Estimates for ideal, clean interfaces

formula & method & remark & W$_{sep}$ [J m-2] \\
\hline
Pn-3m Cu2O(110) on F-43m InAs(100) & surrogate r²SCAN+rVV10 & - & 1.76 \\
film of orthorhombic CsPbBr$_3$(010) on PtP$_2$(110) & surrogate r²SCAN+rVV10 & - & 0.6 \\
film of NdSe(100) on BaZnO$_2$(01-12) & surrogate r²SCAN+rVV10 & this method failed a lab check: work of separation & 1.46 \\
film of ZrGe$_2$(010) on InGaP$_2$(100) [zincblende (110)] & surrogate r²SCAN+rVV10 & this method failed a lab check: work of separation & 1.76 \\
film of Cu$_3$Au(110) on Hf(10-10) & surrogate r²SCAN+rVV10 & - & 3.89 \\
film of RuAl(110) on SrHfO$_3$(001) & surrogate r²SCAN+rVV10 & this method failed a lab check: work of separation & 1.65 \\
film of AlB2-type YSi$_2$(10-10) on ZrTe(10-10) & surrogate r²SCAN+rVV10 & - & 0.83 \\
film of Pd(111) on cubic CdS(110) & surrogate r²SCAN+rVV10 & this method failed a lab check: work of separation & 1.64 \\
Mo(110)–Si$_3$N$_4$(0001) (α-silicon nitride type) interface & surrogate r²SCAN+rVV10 & this method failed its lab check & 3.07 \\
F-43m ZnSe(110) on F-43m ScPtSb(110) & surrogate r²SCAN+rVV10 & - & 0.89 \\
film of Li(110) on HoTl(100) & surrogate r²SCAN+rVV10 & - & 1.7 \\
film of Ti$_3$Al(0001) on AlAsO$_4$(0001) & surrogate r²SCAN+rVV10 & this method failed a lab check: work of separation & 3.67 \\
P63/mmc AuSn(0001) on C2/m Ni3Sn4(001) & surrogate r²SCAN+rVV10 & - & 1.84 \\
film of TiB$_2$(0001) on VRh$_3$(111) & surrogate r²SCAN+rVV10 & - & 5.76 \\
film of NiSi(011) on Ba$_2$OTe(001) & surrogate r²SCAN+rVV10 & this method failed a lab check: work of separation & 0.92 \\
film of La$_2$Zr$_2$O$_7$(110) on K$_2$Se$_3$(100) & surrogate r²SCAN+rVV10 & - & 0.46 \\
Fddd TiSi2(010) on Pnma BaBr2(001) & surrogate r²SCAN+rVV10 & this method failed a lab check: work of separation & 0.8 \\
film of YMg(100) on Y$_3$Ge$_4$(001) & surrogate r²SCAN+rVV10 & - & 2.57 \\
Pt(001)–BaO-terminated cubic perovskite-type BaTiO$_3$(001) interface & surrogate r²SCAN+rVV10 & this method failed a lab check: a work of adhesion's change between two substrates & 0.93 \\
Zr(0001)–SiO$_2$(001) (α-cristobalite type) interface & surrogate r²SCAN+rVV10 & this method failed a lab check: a work of adhesion's change between two substrates & 3.17 \\
film of ZrRu(110) on BaAg$_2$(112) & surrogate r²SCAN+rVV10 & - & 2.05 \\
film of MoP(10-10) on cubic C(110) & surrogate r²SCAN+rVV10 & this method failed a lab check: work of separation & 2.95 \\
Fd-3m ZrMo2(100) on P63/mmc Sr(0001) & surrogate r²SCAN+rVV10 & - & 2.06 \\
film of Na(100) on CaMg$_2$As$_2$(10-11) & surrogate r²SCAN+rVV10 & this method failed a lab check: work of separation & 0.51 \\
film of LaRu$_2$(100) on KLaO$_2$(10-14) & surrogate r²SCAN+rVV10 & this method failed a lab check: work of separation & 1.63 \\
Fm-3m PtSn2(110) on P-3m1 SrMg2N2(0001) & surrogate r²SCAN+rVV10 & this method failed a lab check: work of separation & 1.01 \\
Pm-3m ScPt3(100) on Fm-3m Pt(100) & surrogate r²SCAN+rVV10 & - & 5.57 \\
film of WSe$_2$(0001) on LaCuO$_2$(11-20) & surrogate r²SCAN+rVV10 & - & 0.42 \\
film of ScSe(100) on BaNbO$_3$(100) & surrogate r²SCAN+rVV10 & - & 1.29 \\
film of ScCl$_3$(0001) on cubic ZrO$_2$(111) & surrogate r²SCAN+rVV10 & - & 0.33 \\
film of LaCuOS(101) on ZrS$_3$(001) & surrogate r²SCAN+rVV10 & - & 0.58 \\
I41/amd MoB(001) on Pm-3m TiRu(111) & surrogate r²SCAN+rVV10 & - & 4.5 \\